# Values estimated by a neural network for materials that may not exist

hexagonal CuLa3SiSe7 in P63
functional: ML-DFT-HSE06
predicted bandgap energy: 2.31 eV

trigonal bismuth iodide (BiI3) in P3m1
functional: ML-DFT-HSE06
predicted bandgap energy: 2.78 eV

monoclinic Co3Na3Ge4O14 in Cm
functional: ML-DFT-HSE06
predicted bandgap energy: 4.17 eV

monoclinic TlGeBrF2 in P21/m
functional: ML-DFT-HSE06
predicted bandgap energy: 3.84 eV

monoclinic Hf2Sb3Te in Cm
functional: ML-DFT-HSE06
predicted bandgap energy: 0.00 eV

trigonal magnesium beryllium telluride (MgBeTe2) in P3m1
functional: ML-DFT-HSE06
predicted bandgap energy: 2.68 eV

Sr3Cr2TaO9 in P-3m1
functional: ML-DFT-HSE06
predicted bandgap energy: 0.11 eV

CaZnFe6CoO12 in F-43m
functional: an ML model of an optimally tuned hybrid with spin-orbit coupling
predicted bandgap energy: 2.42 eV